Machine-learning estimates, not calculations

monoclinic ZrO2, Zr vacancy and a single Si atom replacing O side by side; ML-HSE06 (remark: shallow levels aren't counted); +4/+2 level below the conduction band minimum 2.99 eV
4H-SiC, P_C-Fe_i pair; surrogate HSE06; binding energy at E_F = the conduction band's bottom 0.13 eV
monoclinic HfO2, In at a site normally held by Hf and interstitial O on neighbouring sites; ML-HSE06 (remark: shallow levels aren't counted); (-1/-3) level measured from the valence band maximum 2.7 eV